Source of all values: a machine-learned model estimating the named method's output, not calculations or measurements. Some random noise has been added.

The table lists the estimated HSE06 pairwise binding energy for a defect pair in BAs (F-43m) with Ag at an interstitial site next to one Nb atom in an interstitial position (remark: all defects neutral) as 1.35 eV.
Estimated r2SCAN | a substitutional Sb atom located at the Si(111)/Ca boundary (remark: an idealized interface) | segregation energy per atom (most stable interface position minus a position inside the semiconductor) | -0.61 eV
For a single Nb interstitial where Zr2Cu (relaxed from COD 1524981) meets Si(111) (remark: an idealized interface), the interface segregation energy (lowest-energy interface site minus semiconductor bulk site) expected from estimated r2SCAN is -1.37 eV.
Estimated r2SCAN predicts the interfacial segregation energy for the Sn/Si(111) heterointerface hosting Ge on the Si sublattice (remark: an idealized interface) to be 0.09 eV.
The entry for the nearest-neighbour configuration of a single Na atom replacing B and the V_B defect in bulk hexagonal BN records the estimated HSE06 defect-pair binding energy (all species neutral, positive for attraction) as 3.33 eV.
